Estimated by a model fitted to DFT

With ML-predicted r2SCAN, we obtain for migration of the C_As–V_As pair in zinc blende GaAs (q = -2) a migration barrier of 2.37 eV. Calculations on Sn migration by the vacancy mechanism in SiC in F-43m (3C, on Si's site, paired with a vacancy of Si, charge -2) with ML-estimated r2SCAN yield a migration barrier of 3.67 eV. Calculations on Ge_Al-Sc_Al in alpha-Al2O3 in R-3c, #167 with estimated HSE06 yield a pair binding energy for (Ge_Al–Sc_Al)³⁻ from Ge_Al³⁻ + Sc_Al⁰ (> 0 is attractive) of 0.9 eV. Calculations on As on O's site next to Cd on Hf's site in HfO2 in Pca21 with estimated HSE06 (remark: shallow levels aren't counted) yield a (+/3+) thermodynamic transition level above the valence band edge of 2.21 eV. Calculations on F_O-Ga_O in baddeleyite (ZrO2) with ML-HSE06 yield a pair binding energy for (F_O–Ga_O)⁻ from F_O⁺ + Ga_O²⁻ (> 0 is attractive) of 0.77 eV. With ML-predicted r2SCAN, we obtain for Fe diffusing interstitially in β-Si3N4 (q = +3) a migration barrier of 0.36 eV. With ML-HSE06, we obtain for Sr on Si's site next to Zn on Si's site in alpha-quartz SiO2 in P3221 a pair binding energy for (Sr_Si–Zn_Si)⁻ from Sr_Si⁰ + Zn_Si⁻ (> 0 is attractive) of 2.08 eV. Calculations on Hf_Al-Cl_i in wurtzite AlN with surrogate HSE06 yield a pair binding energy for (Hf_Al–Cl_i)⁺ from Hf_Al⁺ + Cl_i⁰ (> 0 is attractive) of 0.63 eV. Calculations on Se_P-Te_P in zinc blende GaP with ML-estimated HSE06 yield a pair binding energy for Fermi level in the middle of the gap (> 0 is attractive) of -0.37 eV. With ML-r2SCAN, we obtain for Mn diffusing interstitially in β-Ga2O3 (q = 0) a migration barrier of 0.09 eV. With ML-estimated HSE06, we obtain for Be_B-Y_B in h-BN a pair binding energy for (Be_B–Y_B)⁺ from Be_B⁰ + Y_B⁺ (> 0 is attractive) of 1.46 eV. Calculations on H_i-Ni_i in diamond cubic Si with ML-HSE06 (remark: shallow levels aren't counted) yield a (−/+) thermodynamic transition level above the valence band edge of 0.63 eV. Calculations on Ag_Si-F_i in hafnon (HfSiO4) with estimated HSE06 yield a pair binding energy for (Ag_Si–F_i)³⁻ from Ag_Si²⁻ + F_i⁻ (> 0 is attractive) of 0.12 eV. With ML-predicted HSE06, we obtain for Ta_Mo-Ti_Mo in 2H-MoS2 (remark: shallow levels aren't counted) a (3−/2−) thermodynamic transition level below the conduction band edge of 0.3 eV.